crystal & space group & method & electronic permittivity \\
\hline
ScCuBaTe3 & Cmcm & ML-r2SCAN and r2SCAN+rVV10 & 9.7 \\